Approximate values from a learned model:

According to ML-DFT (r2SCAN), a neutral carbon vacancy in Ti$_2$Ta$_2$NbC$_5$ (titanium tantalum niobium carbide) (space group #160) (C-rich conditions) has a formation energy of 0.15 eV.
At the ML model of a dielectric-dependent hybrid with spin–orbit coupling level, β-Al0.75In0.25GaO3/β-Al0.5Ga1.5O3 on β-In0.25Ga1.75O3(010) (remark: this method failed a lab check) shows a hole barrier from the first layer into the second of -0.07 eV.
At the ML-r2SCAN with HSE06 band edges level, Cs on Ca's site in CaSc2S4 (space group Pnma) (remark: further charges may be stable) shows a transition level above valence band (+1/0) of 0.23 eV.
According to ML-DFT (r2SCAN), the Pd-Rh-Ag compound PdRhAg$_4$ (space group #51) has a bulk modulus of 135 GPa.
At the ML-DFT (r2SCAN) level, (Pr,C)O$_x$-inserted amorphous SiO$_2$/HfO$_2$ (inserted cations: 75% Pr, 25% C) (remark: a learned potential made the glass; this method failed a lab check; the HfO2 is largely crystalline) shows a threshold shift of -0.564 V.
According to ML-DFT (r2SCAN), the (010) CH$_4$N$_6$ surface (space group #14) has a surface energy of 0.11 J/m².
According to ML-DFT (r2SCAN), the (20-1) surface of Hf3Pd7 (space group C2/m) has a work function of 4.41 eV.
At the ML-DFT (r2SCAN) level, RaTiO3 (space group P4mm) shows an electronic permittivity by r2SCAN of 5.26.